Within ML-r2SCAN+U, Pt2IrO4(O2) (Pm) is found to have a highest magnetic moment on any atom of 0.45 μ_B.
Within ML-DFT (r2SCAN), Ag16Ca8Ge7IrO32 (P1) is found to have a highest magnetic moment on any atom of 0.50 μ_B.
Within ML-DFT (r2SCAN), CuAgAu2 (I4/mmm) is found to have a highest magnetic moment on any atom of 0.213 μ_B.
Zr7Al3Ni6Ag9 (Cm) was studied in ML-DFT (r2SCAN), where its highest magnetic moment on any atom equals 0.204 μ_B.
Within ML-DFT (r2SCAN), Ta2RuPd (P-1) is found to have a highest magnetic moment on any atom of 0.231 μ_B.
CrMn6GaN2 (P4/mmm) was studied in ML-DFT (r2SCAN), where its highest magnetic moment on any atom equals 3.45 μ_B.
Within ML-DFT (r2SCAN), LiTb4NiO8 (Cmmm) (remark: 4f moments left out) is found to have a highest magnetic moment on any atom of 0.80 μ_B.
LiU2O4 (Fd-3m) was studied in ML-r2SCAN+U, where its highest magnetic moment on any atom equals 1.93 μ_B.